ML estimates for known or invented materials (not calculations).

With ML-r2SCAN, quasi-harmonic to first order, we obtain for Ba3AlSn3 (space group No. 12) a mean linear thermal expansion at 300 K by r2SCAN of 16 10⁻⁶/K.
With ML-r2SCAN, quasi-harmonic to first order, we obtain for C12H12Cl2N4O4Pd (space group Cc) a mean linear thermal expansion at 300 K by r2SCAN of 20 10⁻⁶/K.
With ML-r2SCAN, quasi-harmonic to first order, we obtain for B2 CaSe a mean linear thermal expansion at 300 K by r2SCAN of 24 10⁻⁶/K.
Calculations on Zr2NiAsP (space group Pmm2) with ML-r2SCAN, quasi-harmonic to first order yield a mean linear thermal expansion at 300 K by r2SCAN of 9 10⁻⁶/K.
Calculations on Ta4Ti4AsN3 (space group No. 156) with ML-r2SCAN, quasi-harmonic to first order yield a mean linear thermal expansion at 300 K by r2SCAN of 6 10⁻⁶/K.
With ML-r2SCAN+rVV10, we obtain for In3F4 (space group No. 166) a mean linear thermal expansion at 300 K of 26 ppm/K.
Calculations on ZrCo2Zn2 (space group No. 139) with ML-r2SCAN, quasi-harmonic to first order yield a mean linear thermal expansion at 300 K by r2SCAN of 12 10⁻⁶/K.
With ML-r2SCAN, quasi-harmonic to first order, we obtain for ErIrSi2 (space group No. 71) a mean linear thermal expansion at 300 K by r2SCAN of 7 10⁻⁶/K.
With ML-r2SCAN+rVV10, quasi-harmonic to first order, we obtain for Ho2Te3 (space group No. 12) a mean linear thermal expansion at 300 K by r2SCAN of 12 10⁻⁶/K.
With ML-r2SCAN+rVV10, we obtain for Al4In3Ga5Sb6P6 (space group P-1) a mean linear thermal expansion at 300 K of 6 ppm/K.
Calculations on LiSrPO4 (space group P-1) with ML-r2SCAN, quasi-harmonic to first order yield a mean linear thermal expansion at 300 K by r2SCAN of 14 10⁻⁶/K.
Calculations on TaGaC (space group No. 64) with ML-DFT-r2SCAN yield a mean linear thermal expansion at 300 K of 7 ppm/K.
With ML-r2SCAN, quasi-harmonic to first order, we obtain for Ti2Bi2Ru5O17 (space group No. 10) a mean linear thermal expansion at 300 K by r2SCAN of 6 10⁻⁶/K.
With ML-r2SCAN+rVV10, we obtain for Bi2S3 (space group R-3m) a mean linear thermal expansion at 300 K of 14 ppm/K.
Calculations on GdVO4 (space group I41/amd) with ML-r2SCAN, quasi-harmonic to first order yield a mean linear thermal expansion at 300 K by r2SCAN of 4 10⁻⁶/K.
With ML-r2SCAN+rVV10, quasi-harmonic to first order, we obtain for LiBC (space group P63/mmc) a mean linear thermal expansion at 300 K by r2SCAN of 9 10⁻⁶/K.
With ML-DFT-r2SCAN, we obtain for ThTe2O6 (space group No. 60) a mean linear thermal expansion at 300 K of 7 ppm/K.
With ML-DFT-r2SCAN, we obtain for CoSc3O6 (space group No. 148) a mean linear thermal expansion at 300 K of 6 ppm/K.
With ML-r2SCAN, quasi-harmonic to first order, we obtain for GdMn3V4O12 (space group Im-3) a mean linear thermal expansion at 300 K by r2SCAN of 9 10⁻⁶/K.
With ML-r2SCAN, quasi-harmonic to first order, we obtain for Co2Ge (space group No. 140) a mean linear thermal expansion at 300 K by r2SCAN of 16 10⁻⁶/K.
Calculations on LiIr2O6 (space group No. 136) with ML-r2SCAN, quasi-harmonic to first order yield a mean linear thermal expansion at 300 K by r2SCAN of 7 10⁻⁶/K.
Calculations on Sr2ZnIrO6 (space group No. 87) with ML-DFT-r2SCAN yield a mean linear thermal expansion at 300 K of 10 ppm/K.
Calculations on GaSnON (space group No. 29) with ML-r2SCAN, quasi-harmonic to first order yield a mean linear thermal expansion at 300 K by r2SCAN of 7 10⁻⁶/K.
With ML-r2SCAN, quasi-harmonic to first order, we obtain for Ta3Mn7Ga7SiN15 (space group No. 122) a mean linear thermal expansion at 300 K by r2SCAN of 5 10⁻⁶/K.
With ML-r2SCAN, quasi-harmonic to first order, we obtain for ordered Cs2K0.25Rb0.75Cu2F7 (space group No. 46) a mean linear thermal expansion at 300 K by r2SCAN of 24 10⁻⁶/K.
With ML-DFT-r2SCAN, we obtain for VW (space group No. 227) a mean linear thermal expansion at 300 K of 6 ppm/K.
Calculations on PaFeRu2 (space group No. 139) with ML-r2SCAN, quasi-harmonic to first order yield a mean linear thermal expansion at 300 K by r2SCAN of 10 10⁻⁶/K.
With ML-r2SCAN, quasi-harmonic to first order, we obtain for Zr2Ni2Pt5 (space group No. 12) a mean linear thermal expansion at 300 K by r2SCAN of 9 10⁻⁶/K.
With ML-r2SCAN+rVV10, quasi-harmonic to first order, we obtain for TlGaSe3 (space group No. 152) a mean linear thermal expansion at 300 K by r2SCAN of 19 10⁻⁶/K.
Calculations on Hf8Bi3Ta5Ga12 (space group No. 183) with ML-r2SCAN, quasi-harmonic to first order yield a mean linear thermal expansion at 300 K by r2SCAN of 9 10⁻⁶/K.
With ML-r2SCAN+rVV10, we obtain for AuGa2AsS2 (space group No. 119) a mean linear thermal expansion at 300 K of 6 ppm/K.
Calculations on Ba6ZrO8 (space group No. 225) with ML-DFT-r2SCAN yield a mean linear thermal expansion at 300 K of 12 ppm/K.